formula & space group & system & functional & remark & result \\
\hline
hexagonal NbCs$_{2}$Br$_{5}$Cl & P$\bar{6}$m2 & - & ML-r2SCAN+rVV10 & - & estimated energy gap 0.37 eV \\
rhombohedral Sb$_{2}$Te$_{2}$S & R$\bar{3}$m & N substituting for Te (N$_{Te}$) & ML-HSE06 hybrid DFT & further charges may be stable & (0/−) acceptor level above the valence band 0.00 eV \\
orthorhombic Zn$_{2}$Pt$_{2}$AuHgY$_{3}$ & Amm2 & - & ML-r2SCAN meta-GGA & - & G 31.6 GPa \\
CsHSO3 & No. 2 & - & ML-HSE06 hybrid DFT & - & estimated energy gap 6.85 eV \\
(111) tetragonal Ga$_{2}$CdSiN$_{4}$ surface & I$\bar{4}$2m & - & an ML model of the study of adsorption in HSE06+D4 (starting from r2SCAN+rVV10's structures) & - & O* adsorption energy ΔE$_{ads}$ (hybrid DFT, HSE06+D4) 1.27 eV \\
rhombohedral Al$_{2}$Cd$_{3}$Te$_{6}$ & R3 & - & ML-HSEsol & - & formation energy from the elements -0.53 eV per atom \\
orthorhombic Zr$_{2}$La$_{2}$O$_{7}$ & Ima2 & - & ML-HSE06, on the structure from r2SCAN+rVV10 & - & high-frequency dielectric constant (HSE06) 4.20 \\
C14H14Cl12O6Zn & P-1 & - & ML-r2SCAN+rVV10 & - & G 5.9 GPa \\
amorphous Te$_{0.65}$Si$_{0.25}$S$_{0.1}$ & - & - & ML-r2SCAN+rVV10 & a learned potential made the glass & modulus of elasticity in tension 15.5 GPa \\
cubic Zn$_{4}$Se$_{3}$Te & P$\bar{4}$3m & Te–Se exchange defect, charge: 0 & ML-r2SCAN meta-GGA & - & formation energy of a pair of neighbouring anti-site defects -0.01 eV \\
tetragonal Ga$_{2}$MgSiAs$_{4}$ & I$\bar{4}$2m & Sn substituting for Ga (Sn$_{Ga}$) & ML-HSE06 hybrid DFT & further charges may be stable & (+/0) donor level above the valence band 1.60 eV \\
interface of Sr$_{0.5}$Pb$_{0.5}$Ti$_{0.75}$Ge$_{0.25}$O$_{3}$ with LaAlO$_{3}$ (substrate: La$_{0.5}$Y$_{0.5}$Ga$_{0.5}$Sc$_{0.5}$O$_{3}$(001)) & - & - & an ML model of a dielectric-dependent hybrid with spin–orbit coupling & this method failed a lab check & hole barrier from the first layer into the second layer 0.93 eV \\
(102) tetragonal WZnPbSrO$_{6}$ surface & I$\bar{4}$ & - & ML-r2SCAN meta-GGA & - & ionization potential (IP) 5.90 eV \\
trigonal SnAg$_{2}$RaS$_{4}$ & P3$_{1}$21 & - & ML-HSE06+D3 & - & estimated energy gap 1.93 eV \\
(001) tetragonal AuNi$_{2}$Fe surface & P4/mmm & - & ML-r2SCAN meta-GGA & - & r²SCAN ΔE$_{ads}$(H) -0.36 eV \\
trigonal Sb$_{2}$C$_{3}$N$_{3}$O$_{2}$S & P321 & - & ML-HSE06 hybrid DFT & - & estimated energy gap 2.73 eV \\
CsEuP4O12 & P21/c & - & ML-r2SCAN meta-GGA & - & hole eff. mass 33 m0 \\
Mo-terminated MoC(0001) with a Ni(001) overlayer & - & - & ML-r2SCAN+rVV10 & this method failed a lab check & interfacial work of separation 5.24 J/m^2 \\
orthorhombic SnS(100)/hexagonal AlN(10$\bar{1}$0) interface & - & - & ML-r2SCAN+rVV10 with HSE06 band edges & - & hole barrier from the film into the substrate 2.07 eV \\
amorphous B63Al24Ni8Mg5 oxynitride with 25% N & - & - & ML-r2SCAN+rVV10 & a learned potential made the glass & modulus of elasticity in tension 83 GPa \\
(100) monoclinic Ca$_{2}$BaO$_{3}$ surface & P2$_{1}$ & - & ML-RPBE & - & adsorption energy of CO calculated with the RPBE functional -0.62 eV \\
Fe$_{0.51}$B$_{0.28}$Co$_{0.11}$P$_{0.1}$ glass & - & - & ML-r2SCAN meta-GGA & a learned potential made the glass; the modulus is about 15% above a fully relaxed glass's & modulus of elasticity in tension 193 GPa \\
ScSn2 & Cmcm & (130) surface & ML-r2SCAN meta-GGA & - & workfunction 4.07 eV \\
Sn-terminated SrSnO$_{3}$(010) with a CoAl(110) overlayer & - & - & ML-r2SCAN+rVV10 with HSE06 band edges & - & barrier height Φ$_{Bn}$ 0.57 eV \\